Approximate values: calculated results with some random noise added.

For Be on Al's site next to C on N's site in wurtzite AlN (P63mc), the lowest energy found relative to the nearest-neighbour configuration for defects 3.64 Å apart in charge state -2 expected from approximate r2SCAN is about -0.3 eV.
Evaluating the metastable trap level Et − Ev (-1/-2) for gallium substituting for aluminum in alpha-aluminum oxide (R3̄c) (remark: some electrons of Ga_Al(-2) may be the host's own) with approximate HSE06 gives 6.99 eV.
With exchange and correlation described by approximate r²SCAN+rVV10 with HSE06 band edges, the p-type SBH for a film of Fm3̄m ZrN(100) on Fm3̄m MnO(100) (remark: this method failed a lab check: a barrier's change between two metals on one substrate) is 2.61 eV.
Approximate r²SCAN with HSE06 band edges p-type SBH for NiSi2 on Si(001), with segregated Se (remark: this method failed its lab check): 0.86 eV.
Our approximate r2SCAN estimate of the unrelaxed work of separation for the amorphous Al₂O₃–crystalline NbWC₂ interface, interfacial oxygen 7 nm⁻² (remark: a learned potential made the glass) is about 1.45 J m-2.
In approximate r²SCAN+rVV10 with HSE06 band edges, the conduction band offset (top layer relative to the bottom layer) associated with a vertical GaS/BiI₃ heterostructure of monolayers is about 1.16 eV.
For a system consisting of tin substituting for indium neighboring a native oxygen interstitial in IGZO (InGaZnO₄) (P2/m, an ordered alloy) (remark: Sn_In–O_i(-1) is lower with its parts further apart), the approximate r2SCAN metastable acceptor ionization energy (0/-1) is about 1.19 eV.
This section concerns Cu as an interstitial at the interface of Si0.5Ge0.5 on Ge(001) (1.55×10¹⁴ per cm²) (remark: another sort of site lies lower; the alloy is an ordered stand-in), whose energy at the substitutional site in the second Ge atomic layer relative to the main interface site in approximate HSE06 is 0.37 eV.
